{"compound": "amorphous Si73Y23Nb4 oxynitride with 40% N", "method": "ML-r2SCAN+rVV10", "remark": "a learned potential made the glass", "formation energy [eV/atom]": -2.36}
{"compound": "(HfO₂)₀.₈₂(TiO₂)₀.₁(SiO₂)₀.₀₈ glass", "method": "ML-r2SCAN+rVV10", "remark": "a learned potential made the glass", "formation energy [eV/atom]": -3.63}
{"compound": "non-crystalline Mo₈₉W₁₁ (at.%)", "method": "ML-r2SCAN meta-GGA", "remark": "a learned potential made the glass", "formation energy [eV/atom]": 0.36}
{"compound": "amorphous Bi56Te44 oxide", "method": "ML-r2SCAN+rVV10", "remark": "a learned potential made the glass", "formation energy [eV/atom]": -1.24}
{"compound": "Ge₃₇As₃₇Se₂₀S₆ glass (at.%)", "method": "ML-r2SCAN+rVV10", "remark": "a learned potential made the glass", "formation energy [eV/atom]": 0.00}
{"compound": "Zr₀.₄₃Hf₀.₃Si₀.₂₇O₁.₄₀₅N₀.₃₉₆ glass", "method": "ML-r2SCAN+rVV10", "remark": "a learned potential made the glass", "formation energy [eV/atom]": -3.01}
{"compound": "amorphous Al69Mg19Y12 oxide", "method": "ML-r2SCAN+rVV10", "remark": "a learned potential made the glass", "formation energy [eV/atom]": -3.27}
{"compound": "(Bi₂O₃)₀.₂₈₅(SiO₂)₀.₅₄(P₂O₅)₀.₁₇₅ glass", "method": "ML-r2SCAN+rVV10", "remark": "a learned potential made the glass", "formation energy [eV/atom]": -2.23}
{"compound": "(Bi₂O₃)₀.₃₉₉(CaO)₀.₆₀₁ glass", "method": "ML-r2SCAN+rVV10", "remark": "a learned potential made the glass", "formation energy [eV/atom]": -1.97}
{"compound": "amorphous La64Ni16Si11Al9 oxide", "method": "ML-r2SCAN+rVV10", "remark": "a learned potential made the glass", "formation energy [eV/atom]": -3.39}
{"compound": "(SiO₂)₀.₅₈₂(CaO)₀.₃₆(La₂O₃)₀.₀₅₈ glass", "method": "ML-r2SCAN+rVV10", "remark": "a learned potential made the glass", "formation energy [eV/atom]": -3.25}
{"compound": "amorphous Ti91Zn9 oxide", "method": "ML-r2SCAN+rVV10", "remark": "a learned potential made the glass", "formation energy [eV/atom]": -3.18}
{"compound": "amorphous Co57B23Ta20", "method": "ML-r2SCAN meta-GGA", "remark": "a learned potential made the glass", "formation energy [eV/atom]": -0.08}
{"compound": "Ta₂₁C₆₀H₁₉ glass (at.%, 2.004 g/cc)", "method": "ML-r2SCAN+rVV10", "remark": "a learned potential made the glass", "formation energy [eV/atom]": 0.08}
{"compound": "Ge₃₉Te₂₂Se₃₉ glass (at.%)", "method": "ML-r2SCAN+rVV10", "remark": "a learned potential made the glass", "formation energy [eV/atom]": -0.09}
{"compound": "Si₀.₉₄B₀.₀₆O₁.₅₀₇N₀.₃₀₉ glass", "method": "ML-r2SCAN+rVV10", "remark": "a learned potential made the glass", "formation energy [eV/atom]": -2.55}
{"compound": "amorphous Ag29Ge24Si18Sr29", "method": "ML-r2SCAN+rVV10", "remark": "a learned potential made the glass", "formation energy [eV/atom]": -0.22}
{"compound": "Ga₂₃Sb₂₂Se₁₄S₄₁ glass (at.%)", "method": "ML-r2SCAN+rVV10", "remark": "a learned potential made the glass", "formation energy [eV/atom]": -0.43}
{"compound": "Y₆₉H₃₁ glass (at.%, 2.201 g/cc)", "method": "ML-r2SCAN+rVV10", "remark": "a learned potential made the glass", "formation energy [eV/atom]": -0.29}
{"compound": "(BaO)₀.₅(TeO₂)₀.₄₆(ZrO₂)₀.₀₄ glass", "method": "ML-r2SCAN+rVV10", "remark": "a learned potential made the glass", "formation energy [eV/atom]": -2.21}
{"compound": "Na₁₈Ge₁₉Te₃₈Se₂₅ glass (at.%)", "method": "ML-r2SCAN+rVV10", "remark": "a learned potential made the glass", "formation energy [eV/atom]": -0.21}
{"compound": "amorphous Sn39Zn33Al28 oxide", "method": "ML-r2SCAN+rVV10", "remark": "a learned potential made the glass", "formation energy [eV/atom]": -2.11}
{"compound": "P₀.₉₃Al₀.₀₇O₁.₃₄₄N₀.₇₂₄ glass", "method": "ML-r2SCAN+rVV10", "remark": "a learned potential made the glass", "formation energy [eV/atom]": -1.81}
{"compound": "Ta₁₁Si₄C₈₅ glass (at.%, 2.513 g/cc)", "method": "ML-r2SCAN+rVV10", "remark": "a learned potential made the glass", "formation energy [eV/atom]": 0.46}